Rough figures, taken from calculations and perturbed at random

approximate HSE06 predicts that Be substituting for Al paired with the Al vacancy in zinc-blende AlAs (remark: the host may rearrange around Be_Al–v_Al(0); Be_Al–v_Al can rearrange into a lower defect) has a location of ε(0/-2) above the valence band edge of 1.36 eV. approximate HSE06 gives the Ga monovacancy directly beside an extra H atom between lattice sites in alpha-GaN a -1/-2 charge-state transition energy above the VBM of 1.25 eV. approximate HSE06 gives a C_S substitution next to a F_S substitution in 2H-MoS2 (P63/mmc) (remark: at or just beyond a band edge in HSE06) a ε(-2/-3) above the valence band maximum of 2.15 eV. approximate HSE06 gives silicon at a germanium site next to a vacant oxygen site in quartz-type GeO2 (remark: Si_Ge–v_O(+2) may not be converged) a transition level above valence band (+2/0) of 2.95 eV. approximate HSE06 predicts that the C-on-O substitution immediately neighbouring a single Mg atom replacing Hf in HfO2 (Pca21) has a transition level above valence band (+2/+1) of 3.74 eV. approximate HSE06 predicts that the Cl-on-O substitution with Si at a site normally held by Ga as its nearest neighbour in beta-Ga2O3 (C2/m) (remark: at or just beyond a band edge in HSE06) has a position of the +2/0 level above the VBM of 4.73 eV. approximate HSE06 gives the first-neighbour pair formed by the Y-on-Zr substitution and F occupying one O site in zircon-type ZrSiO4 an energy of the +1/0 transition above the valence band top of -0.11 eV. approximate HSE06 gives nitrogen substituting for oxygen in hafnon, HfSiO4 an energy of the 0/-1 transition above the valence band top of 2.33 eV. approximate HSE06 gives N on O's site next to interstitial Cu in alpha-quartz SiO2 (P3221) a (+1/0) level measured from the valence band maximum of 2.93 eV. approximate HSE06 gives N substituting for Ge paired with a single C atom replacing Ge at nearest-neighbour distance in diamond-cubic Ge (Fd-3m) a transition level for 0/-1 relative to the VBM of 0.6 eV. approximate HSE06 gives the Al_Hf-Ga_Hf complex in Hf0.5Zr0.5O2 in hafnia's polar orthorhombic form, with Hf and Zr in alternate (001) planes (remark: some electrons of Al_Hf–Ga_Hf(-4) may be the host's own; Al_Hf–Ga_Hf(-4) may not be converged) a thermodynamic charge transition level (-2/-4) from the valence band of 5.48 eV.